Machine-learning estimates, not calculations

ML-predicted HSE06 run on GaN, La_Ga–B_Ga pair (remark: shallow levels aren't counted) finished: charge-state transition level (+/0) referenced to the VBM = 0.52 eV
ML-estimated HSE06 run on BN (space group F-43m), Sb on B's site next to interstitial F (remark: shallow levels aren't counted) finished: charge-state transition level (+/0) referenced to the VBM = 4.46 eV
ML-HSE06 run on monoclinic HfO2, P_O–Mg_Hf pair (remark: shallow levels aren't counted) finished: charge-state transition level (3+/+) referenced to the VBM = 2.59 eV
surrogate HSE06 run on 4H-SiC, Ni_i–S_Si pair (remark: shallow levels aren't counted) finished: charge-state transition level (2+/+) referenced to the VBM = 1.46 eV
ML-predicted HSE06 run on 2H-MoS2, Va_S–Y_Mo pair (remark: shallow levels aren't counted) finished: charge-state transition level (−/2−) referenced to the VBM = 0.52 eV
ML-predicted HSE06 run on theta-Al2O3 (space group C2/m), W_Al–La_Al pair (remark: shallow levels aren't counted) finished: charge-state transition level (3+/2+) referenced to the VBM = 1.82 eV
estimated HSE06 run on anatase TiO2 (space group I41/amd), C on O's site next to Na on Ti's site (remark: shallow levels aren't counted) finished: charge-state transition level (3+/+) referenced to the VBM = 2.92 eV
ML-estimated HSE06 run on GaAs, Be_i–P_As pair (remark: shallow levels aren't counted) finished: charge-state transition level (2+/0) referenced to the VBM = 0.91 eV
ML-HSE06 run on alpha-BeO, Na_Be–Cl_O pair (remark: shallow levels aren't counted) finished: charge-state transition level (2+/+) referenced to the VBM = 0.37 eV
ML-predicted HSE06 run on AlN, N_i–Co_i pair (remark: shallow levels aren't counted) finished: charge-state transition level (2+/+) referenced to the VBM = 1.34 eV
ML-predicted HSE06 run on alpha-quartz SiO2 (space group P3221), vacancy of O next to interstitial Si (remark: shallow levels aren't counted) finished: charge-state transition level (−/2−) referenced to the VBM = 7.59 eV
surrogate HSE06 run on β-Ga2O3 (space group C2/m), O_i–Be_Ga pair (remark: shallow levels aren't counted) finished: charge-state transition level (+/0) referenced to the VBM = 1.02 eV
estimated HSE06 run on monoclinic ZrO2 (space group P21/c), Sr on Zr's site next to interstitial Fe (remark: shallow levels aren't counted) finished: charge-state transition level (3+/+) referenced to the VBM = 0.61 eV
estimated HSE06 run on wurtzite ZnO (space group P63mc), Al on Zn's site next to Nb on Zn's site (remark: shallow levels aren't counted) finished: charge-state transition level (3+/2+) referenced to the VBM = 1.62 eV
estimated HSE06 run on InGaZnO4 (space group P2/m), Li on In's site next to Ta on Ga's site, an ordered alloy (remark: shallow levels aren't counted) finished: charge-state transition level (+/0) referenced to the VBM = 0.5 eV
ML-predicted HSE06 run on 2H-WSe2 (space group P63/mmc), Ca on W's site next to interstitial Mn (remark: shallow levels aren't counted) finished: charge-state transition level (0/−) referenced to the VBM = 1.28 eV